LaInxLu1−xO3 (x = 0.25)/SrHfxTi1−xO3 (x = 0.25) heterojunction, coherently strained to (001)-oriented GdScO3 by an ML model of a dielectric-dependent hybrid + SOC (remark: this method failed a lab check) -> band offset VBM(first layer) − VBM(second layer) 0.4 eV
a-Sb0.33Te0.23Hf0.22Se0.22 by ML-r2SCAN+rVV10 (remark: a learned potential made the glass) -> formation energy -0.5 eV/atom
monolayer BiOCl on Ta2Se by ML-r2SCAN+rVV10 -> energy per unit area to separate the interface into unrelaxed slabs 0.3 J/m²
CuAlTe2 (copper aluminum telluride) (space group P-42m, No. 111), evaluated at temperature T = 300 K by ML-r2SCAN+rVV10 -> lattice thermal conductivity without isotope scattering 12 W/mK
Sr3Ga2Ge3O12 (space group Ia-3d) by ML-r²SCAN -> formation energy -2.4 eV/atom
Sc-Al compound Sc6Al7 (space group R-3m, No. 166) by ML-r²SCAN -> Drude plasma energy ħΩ_p 3.0 eV
CuH2Se2O8 (space group P2_1/c, No. 14) by ML-r2SCAN+U+rVV10 -> formation energy -0.8 eV/atom
Nd2HO5 (space group P2_1/c, No. 14), evaluated at temperature T = 300 K by ML-r²SCAN -> lattice thermal conductivity without isotope scattering 3.2 W/mK
R-3m Pt3Te4(0001) contact to P6_3/m Sr3GaN3(0001) by ML-r2SCAN+rVV10 with HSE06 band edges (remark: this method failed a lab check) -> electron Schottky barrier 0.6 eV
monolayer PtTe2 on NbC(100) by ML-r2SCAN+rVV10 with HSE06 band edges (remark: this method failed a lab check) -> electron Schottky barrier 0.5 eV
BaZn2Si2 (barium zinc silicide) (space group Cmcm, No. 63), pair of Zn_Si and Si_Zn antisite defects, charge: 0 by ML-r²SCAN -> close anti-site pair energy 0.5 eV
La3Sn7 on Ga2AsP(001) by ML-r²SCAN -> interfacial energy per unit area (γ_int) 0.0 J/m²